Machine-learning estimates, not calculations

Formula & Method & Remark & W_sep [J/m2] \\
\hline
NiSi(011) [Pnma]/ZnCN2(110) [I-42d] interface & ML-predicted r2SCAN+rVV10 & this method failed a lab check: work of separation & 1.1 \\
GaS(0001) [P63/mmc]/KHoS2(10-11) [R-3m] interface & ML-predicted r2SCAN+rVV10 & - & 0.18 \\
ZrB12(100) [Fm-3m]/BeSe(100) [F-43m] interface & ML-predicted r2SCAN+rVV10 & this method failed a lab check: work of separation & 1.75 \\
Ti3AlN(111) [Pm-3m]/Ba2BiSbO6(10-11) [R-3] interface & ML-predicted r2SCAN+rVV10 & this method failed a lab check: work of separation & 2.85 \\
SrAg5(0001) [P6/mmm]/Pt(100) [Fm-3m] interface & ML-predicted r2SCAN+rVV10 & - & 3.61 \\
Fm-3m Yb(111) on Fm-3m AgCl(100) & ML-predicted r2SCAN+rVV10 & this method failed a lab check: work of separation & 1.64 \\
Nb3Pt(110) [Pm-3n]/SrSb2O6(10-11) [P-31m] interface & ML-predicted r2SCAN+rVV10 & this method failed a lab check: work of separation & 3.78 \\
Pnnm CrB4(101) on P63/mmc Er(10-10) & ML-predicted r2SCAN+rVV10 & - & 3.87 \\
film of Cu3Au(111) on MoSi2(001) & ML-predicted r2SCAN+rVV10 & this method has passed no lab check, and failed one on pairs that react & 3.08 \\
P63/mmc CuS(0001) on Fd-3m Si(100) & ML-predicted r2SCAN+rVV10 & this method failed a lab check: work of separation & 1.88 \\
Ru2Si(100) [Pnma]/Cu3TaS4(110) [P-43m] interface & ML-predicted r2SCAN+rVV10 & this method failed a lab check: work of separation & 2.12 \\
Fm-3m CaF2(110) on Cmc21 HfGeTe4(010) & ML-predicted r2SCAN+rVV10 & - & 0.19 \\